ML estimates for real and hypothetical materials (not first-principles results).

## C7H6FNS in No. 2
ML-HSE06 results
estimated VBM–CBM gap: 3.9 eV

## ScPdTeO6 in P-31c
ML-HSE06 results
estimated VBM–CBM gap: 2.0 eV

## Mg2Zr3O8 in C2/m
ML-HSE06 results
estimated VBM–CBM gap: 5.3 eV

## ZnNa2Si2O6 in No. 15
ML-HSE06 results
estimated VBM–CBM gap: 5.7 eV

## CHMgO2 in C2/c
ML-HSE06 results
estimated VBM–CBM gap: 6.4 eV

## Rh4MgSr in No. 216
ML-HSE06 results
estimated VBM–CBM gap: 0.0 eV

## B16Mo7O48S in No. 8
ML-HSE06 results
estimated VBM–CBM gap: 4.3 eV

## InHf2Cs4I9Br6 in No. 139
ML-HSE06 results
estimated VBM–CBM gap: 2.6 eV

## Lu2ZrN2 in P-3m1
ML-HSE06 results
estimated VBM–CBM gap: 0.0 eV

## Na2GeTe3 in No. 12
ML-DD-r2SCANH with spin-orbit coupling results
estimated VBM–CBM gap: 1.2 eV

## Ti2Sc2N3 in No. 139
ML-HSE06 results
estimated VBM–CBM gap: 0.0 eV

## GdGeF7 in No. 5
ML-HSE06 results
estimated VBM–CBM gap: 8.7 eV

## Ca10ScNb5O24 in P1
ML-G0W0 with spin-orbit coupling results
estimated VBM–CBM gap: 5.5 eV

## Al3O4 in P21/m
ML-HSE06 results
estimated VBM–CBM gap: 0.9 eV

## PbFrAsSe3 in No. 198
ML-HSE06 results
estimated VBM–CBM gap: 2.3 eV

## Mo2Ac6N3F4 in No. 147
ML-HSE06 results
estimated VBM–CBM gap: 0.0 eV

## VY3C2N2 in No. 194
ML-HSE06 results
estimated VBM–CBM gap: 0.0 eV

## Rb2Si2O5 (rubidium disilicate) in No. 12
ML-HSE06 results
estimated VBM–CBM gap: 5.9 eV

## LaLi3As2 in No. 166
ML-HSE06 results
estimated VBM–CBM gap: 1.0 eV

## C2H14N2Nd2O16S4 in No. 14
ML-HSE06 results
remark: 4f levels left out
estimated VBM–CBM gap: 7.3 eV

## As2O2Se in C2/m
ML-HSE06 results
estimated VBM–CBM gap: 2.1 eV

## CsNbSBr4 in C2
ML-G0W0 with spin-orbit coupling results
estimated VBM–CBM gap: 3.5 eV

## SbB2O3F3 in No. 1
ML-QSGW results
estimated VBM–CBM gap: 9.0 eV

## C9H9NKO7PS in No. 2
ML-HSE06 results
estimated VBM–CBM gap: 3.8 eV

## AgAsP2Se6 in No. 148
ML-HSE06 results
estimated VBM–CBM gap: 1.9 eV

## Nb2AcCs3O8 in No. 164
ML-HSE06 results
estimated VBM–CBM gap: 5.9 eV

## Ge5Te6 in R-3
ML-GW (G₀W₀@r2SCAN) results
estimated VBM–CBM gap: 0.8 eV

## Be5CaAs4 in No. 10
ML-HSE06 results
estimated VBM–CBM gap: 0.9 eV

## Ga6Mg2Ba in No. 71
ML-HSE06 results
estimated VBM–CBM gap: 0.0 eV

## In2MoO3 in Pmm2
ML-HSE06 results
estimated VBM–CBM gap: 0.0 eV

## In2SiTe4 in No. 82
ML-HSE06 results
estimated VBM–CBM gap: 1.2 eV

## Ag3Cr7VCaS16 in No. 164
ML-HSE06 results
estimated VBM–CBM gap: 0.5 eV